Estimates for ideal, clean interfaces

crystal & theory & ideal work of separation [J/m2] \\
\hline
RbAlF$_4$ (100)/Li$_2$PdO$_2$ (011) & estimated r²SCAN+rVV10 & 0.56 \\
P4/mmm TiAl(110) on P-6m2 MoP(10-10) & estimated r²SCAN+rVV10 & 3.39 \\